Ba8H2As4O (I4/mmm), Zn on As's site, in the growth that favours it most; ML-r2SCAN+rVV10 with HSE06 band edges (remark: further charges may be stable); formation energy with Fermi level in mid gap: 1.2 eV
monoclinic Na₂C₃O₆(O₂) (C2/m); ML-DFT-HSE06; static permittivity: 4.7
Te (P3121), interstitial Li; ML-r2SCAN+rVV10 with HSE06 band edges (remark: further charges may be stable); transition level above valence band (+1/0): 0.6 eV
monoclinic Ca₂V(PO₄)(P₂O₇) (P2₁/c); ML-DFT-HSE06; predicted band gap: 3.4 eV
orthorhombic Mg₂MnO₄ (Pnma); ML-r2SCAN0; electronic permittivity: 3.7
interface between Ni₃Sn₄ and AlGaAs₂(001); ML-DFT-r2SCAN; interface energy: 0.9 J/m²
trigonal Li₃Co₄SO₁₀ (P3₁21); ML-r2SCAN+U; hole mass: 11 m_e
rhombohedral Ti₅Zn₂C₃ (R3̄m); ML-DFT-PBEsol; energy of formation: -0.7 eV/atom